Values estimated by a neural network for possibly hypothetical materials.

| compound | space group | functional | remark | result |
|---|---|---|---|---|
| Mg2ZnN2(101) surface | Ibca | ML-DFT (r2SCAN) | - | surface energy 1.32 J/m² |
| lead(111)/valentinite-structured antimony trioxide (100) interface | - | ML-r2SCAN+rVV10 | this method failed a lab check | interfacial work of separation 0.20 J/m² |